# Learned estimates of DFT results for possibly hypothetical materials

Na₂NiO₂(1 5 0) in Immm | ML-r²SCAN | DFT-r2SCAN OH adsorption energy: 0.00 eV
Ti4Ru5In in P4/mmm, (110) surface | ML-RPBE | adsorption energy of atomic hydrogen at the GGA-RPBE level: -0.83 eV
MnCo₂Ga₄(1 0 0) in Cmmm | ML-RPBE | adsorption energy of atomic hydrogen at the GGA-RPBE level: -0.34 eV
Y₃TaN₄(2 0 1) in Cmmm | an ML model of the study of adsorption in HSE06+D4 (starting from r2SCAN's structures) | E_ads of OH (HSE06+D4): -1.91 eV